Crystal & Space group & System & Method & Remark & ΔHf (EF = E_VBM + Eg/2) [eV] \\
\hline
Ge(SeO₃)₂ & P2₁/c & substitutional N on the O site (N_O), under the most favorable growth conditions for the defect & ML-r²SCAN with HSE06 band edges & further charges may be stable & 3.82 \\